Estimated by a model fitted to DFT

According to ML-estimated HSE06 hybrid DFT, the complex formed by a barium dopant on a carbon site and a chlorine dopant on a carbon site in 4H-SiC has a binding energy (positive if they attract) (Ba_C(-2) + Cl_C(+1) → Ba_C–Cl_C(-1)) of 1.48 eV.

According to ML-predicted HSE06 hybrid DFT, the complex formed by an interstitial chromium atom and the oxygen self-interstitial in ordered Hf₀.₅Zr₀.₅O₂ in Pc (ordered arrangement of the alloy atoms) has a binding energy (positive if they attract) (between neutral defects) of 3.3 eV.

At the surrogate HSE06 hybrid DFT level, the complex formed by a tungsten dopant on a gallium site and the gallium self-interstitial in monoclinic Ga₂O₃ shows a binding energy (positive if they attract) (between neutral defects) of 1.05 eV.

According to ML-estimated HSE06 hybrid DFT, the complex formed by a substitutional zinc atom and an interstitial nitrogen atom in α-Ge has a binding energy (positive if they attract) (Fermi level at mid-gap) of 0.98 eV.